Estimated by a model fitted to DFT

{"formula": "hexagonal vanadium aluminum carbide (0001)/cubic potassium selenide (111)", "xc": "ML-predicted r²SCAN+rVV10", "remark": "this method failed a lab check: work of separation", "work of interfacial separation [J/m²]": 0.42}
{"formula": "hexagonal AuSn(10-10)/oP10-CrB4(100)", "xc": "ML-predicted r²SCAN+rVV10", "work of interfacial separation [J/m²]": 2.87}
{"formula": "perovskite yttrium scandate (001)/tetragonal AlInP2(100) [zincblende (110)]", "xc": "ML-predicted r²SCAN+rVV10", "work of interfacial separation [J/m²]": 2.11}
{"formula": "hexagonal Zr5Si3(10-11)/rhombohedral KErS2(10-14)", "xc": "ML-predicted r²SCAN+rVV10", "remark": "this method failed a lab check: work of separation", "work of interfacial separation [J/m²]": 1.34}
{"formula": "rhombohedral antimony(0001)/trigonal erbium oxyselenide (01-11)", "xc": "ML-predicted r²SCAN+rVV10", "remark": "this method failed a lab check: work of separation", "work of interfacial separation [J/m²]": 0.27}
{"formula": "cubic carbon(111)/monoclinic scandium disilicate (110)", "xc": "ML-predicted r²SCAN+rVV10", "work of interfacial separation [J/m²]": 2.28}
{"formula": "tetragonal CoPt(101)/monoclinic lanthanum niobate (22-1)", "xc": "ML-predicted r²SCAN+rVV10", "remark": "this method failed a lab check: work of separation", "work of interfacial separation [J/m²]": 1.11}
{"formula": "Cu(001) on C-ended Ti3AlC(111) (antiperovskite structure)", "xc": "ML-predicted r²SCAN+rVV10", "remark": "this method has passed no lab check, and failed one on pairs that react", "work of separation (WoS) [J/m²]": 3.48}
{"formula": "beryllium aluminate (100)–cadmium(0001) interface", "xc": "ML-predicted r²SCAN+rVV10", "remark": "this method failed a lab check: a work of adhesion's change between two substrates", "work of separation (WoS) [J/m²]": 1.07}
{"formula": "R-3m Ba3V2O8(0001) on Pnnm FeP2(001)", "xc": "ML-predicted r²SCAN+rVV10", "work of interfacial separation [J/m²]": 0.97}
{"formula": "Cmcm ZrSi2(001) on Fd-3m C(100)", "xc": "ML-predicted r²SCAN+rVV10", "remark": "this method failed a lab check: work of separation", "work of interfacial separation [J/m²]": 3.75}
{"formula": "Im-3m Ta(100) on F-43m LiAlGe(110)", "xc": "ML-predicted r²SCAN+rVV10", "remark": "this method failed a lab check: work of separation", "work of interfacial separation [J/m²]": 3.01}
{"formula": "Cu3Au-type PaIr3(100)/rhombohedral potassium lanthanum sulfide (10-14)", "xc": "ML-predicted r²SCAN+rVV10", "remark": "this method failed a lab check: work of separation", "work of interfacial separation [J/m²]": 1.57}
{"formula": "fcc platinum(110)/tetragonal niobium phosphide (001)", "xc": "ML-predicted r²SCAN+rVV10", "work of interfacial separation [J/m²]": 5.05}
{"formula": "Fm-3m HfN(100) on P213 RhSi(110)", "xc": "ML-predicted r²SCAN+rVV10", "work of interfacial separation [J/m²]": 2.31}
{"formula": "tetragonal copper indium sulfide (110)/cubic silicon(100)", "xc": "ML-predicted r²SCAN+rVV10", "work of interfacial separation [J/m²]": 1.68}